Ba4Al2In3Sn [Cm] by ML-r2SCAN => V/N 34.4 Å³ per atom
Ba2Ag6Ge3PdAu2 [P2/c] by ML-r2SCAN => V/N 21.6 Å³ per atom